Formula & Method & Remark & Result \\
\hline
cubic PbTe (100)/orthorhombic Zn$_{2}$SnO$_{4}$ (100) [spinel (110)] heterointerface, lattice match 3 & ML-r²SCAN+rVV10 with HSE06 band edges & - & valence band discontinuity ΔE$_{v}$ (positive if higher in PbTe) 2.41 eV \\
cubic Li$_{2}$S (111)/rhombohedral KLaO$_{2}$ (0001) heterointerface, lattice match 4 & ML-r²SCAN+rVV10 with HSE06 band edges & - & valence band discontinuity ΔE$_{v}$ (positive if higher in Li$_{2}$S) -1.34 eV \\
tetragonal InGaAs$_{2}$ (001) [zincblende (100)]/α-AlAsO$_{4}$ (0001) heterointerface & ML-r²SCAN+rVV10 with HSE06 band edges & - & valence band discontinuity ΔE$_{v}$ (positive if higher in InGaAs$_{2}$) 4.29 eV \\
Fd-3m Si(100) on Fd-3m Si(111) & ML-r²SCAN+rVV10 with HSE06 band edges & - & valence band discontinuity ΔE$_{v}$ (positive if higher in the film) 0.02 eV \\
monoclinic As$_{2}$Te$_{3}$ (100)/monoclinic PbTi$_{3}$O$_{7}$ (001) heterointerface & ML-r²SCAN+rVV10 with HSE06 band edges & - & valence band discontinuity ΔE$_{v}$ (positive if higher in As$_{2}$Te$_{3}$) 1.65 eV \\
tetragonal CaHI (001)/tetragonal GeO$_{2}$ (100) heterointerface & ML-r²SCAN+rVV10 with HSE06 band edges & - & valence band discontinuity ΔE$_{v}$ (positive if higher in CaHI) 2.86 eV \\
P-4m2 InGaP2(112) [zincblende (110)] on R-3m CdCN2(01-12) & ML-r²SCAN+rVV10 with HSE06 band edges & - & valence band discontinuity ΔE$_{v}$ (positive if higher in InGaP$_{2}$) 0.97 eV \\
wurtz-kesterite Ag$_{2}$ZnSiS$_{4}$ (010)/trigonal La$_{2}$O$_{3}$ (0001) heterointerface, lattice match 2 & ML-r²SCAN+rVV10 with HSE06 band edges & - & valence band discontinuity ΔE$_{v}$ (positive if higher in Ag$_{2}$ZnSiS$_{4}$) 0.74 eV \\
monoclinic Nb$_{2}$O$_{5}$ (100)/orthorhombic K$_{2}$PtS$_{2}$ (011) heterointerface & ML-r²SCAN+rVV10 with HSE06 band edges & - & valence band discontinuity ΔE$_{v}$ (positive if higher in Nb$_{2}$O$_{5}$) -3.41 eV \\
R-3m Bi2Se3(0001) on P-421m BaTe3(001) & ML-r²SCAN+rVV10 with HSE06 band edges & - & valence band discontinuity ΔE$_{v}$ (positive if higher in Bi$_{2}$Se$_{3}$) 0.46 eV \\
cubic CsF (100)/tetragonal AgAlSe$_{2}$ (110) heterointerface & ML-r²SCAN+rVV10 with HSE06 band edges & - & valence band discontinuity ΔE$_{v}$ (positive if higher in CsF) -1.29 eV \\
Pnma Ca2Ge(100) on R-3c Ga2O3(0001) & ML-r²SCAN+rVV10 with HSE06 band edges & - & valence band discontinuity ΔE$_{v}$ (positive if higher in Ca$_{2}$Ge) 4.45 eV \\
tetragonal Ba$_{4}$Sb$_{2}$O (001)/Ba$_{2}$OSe (001) (P4/nmm) heterointerface & ML-r²SCAN+rVV10 with HSE06 band edges & - & valence band discontinuity ΔE$_{v}$ (positive if higher in Ba$_{4}$Sb$_{2}$O) 1.67 eV \\
triclinic In$_{4}$Sn$_{3}$O$_{12}$ (100)/trigonal SiO$_{2}$ (10$\bar{1}$0) heterointerface, lattice match 2 & ML-r²SCAN+rVV10 with HSE06 band edges & - & valence band discontinuity ΔE$_{v}$ (positive if higher in In$_{4}$Sn$_{3}$O$_{12}$) 0.50 eV \\
F-43m BAs(111)B on Fm-3m CaO(100) & ML-r²SCAN+rVV10 with HSE06 band edges & - & valence band discontinuity ΔE$_{v}$ (positive if higher in BAs) 3.48 eV \\
tetragonal Zn$_{3}$P$_{2}$ (101)/rhombohedral CaCN$_{2}$ (01$\bar{1}$2) heterointerface, lattice match 2 & ML-r²SCAN+rVV10 with HSE06 band edges & - & valence band discontinuity ΔE$_{v}$ (positive if higher in Zn$_{3}$P$_{2}$) 2.20 eV \\
cubic Li$_{2}$Te (111)/rhombohedral Al$_{2}$O$_{3}$ (11$\bar{2}$3) heterointerface & ML-r²SCAN+rVV10 with HSE06 band edges & - & valence band discontinuity ΔE$_{v}$ (positive if higher in Li$_{2}$Te) 2.75 eV \\
tetragonal Dy$_{2}$O$_{2}$Te (101)/hexagonal GaN (10$\bar{1}$0) heterointerface & ML-r²SCAN+rVV10 with HSE06 band edges & 4f levels left out & valence band discontinuity ΔE$_{v}$ (positive if higher in Dy$_{2}$O$_{2}$Te) 1.71 eV \\
trigonal BeF$_{2}$ (10$\bar{1}$0)/Er$_{3}$As$_{4}$ (010) (Fdd2) heterointerface & ML-r²SCAN+rVV10 with HSE06 band edges & 4f levels left out & valence band discontinuity ΔE$_{v}$ (positive if higher in BeF$_{2}$) -6.83 eV \\
AlInP₂(112) [zincblende (110)]/cesium hexachloroplatinate (110) heterointerface & ML-r²SCAN+rVV10 with HSE06 band edges & - & valence band discontinuity ΔE$_{v}$ (positive if higher in AlInP$_{2}$) 1.92 eV \\
Fm-3m Na2Te(111) on 6H SiC(0001)B & ML-r²SCAN+rVV10 with HSE06 band edges & - & valence band discontinuity ΔE$_{v}$ (positive if higher in Na$_{2}$Te) -0.70 eV \\
trigonal SrMg$_{2}$Sb$_{2}$ (0001)/orthorhombic CsS (101) heterointerface & ML-r²SCAN+rVV10 with HSE06 band edges & - & valence band discontinuity ΔE$_{v}$ (positive if higher in SrMg$_{2}$Sb$_{2}$) 1.62 eV \\
orthorhombic BaCO$_{3}$ (001)/orthorhombic Sr$_{2}$Sn (100) heterointerface & ML-r²SCAN+rVV10 with HSE06 band edges & - & valence band discontinuity ΔE$_{v}$ (positive if higher in BaCO$_{3}$) -5.15 eV \\
orthorhombic Al$_{2}$TiO$_{5}$ (010)/tetragonal InGaSb$_{2}$ (001) [zincblende (100)] heterointerface & ML-r²SCAN+rVV10 with HSE06 band edges & - & valence band discontinuity ΔE$_{v}$ (positive if higher in Al$_{2}$TiO$_{5}$) -4.32 eV \\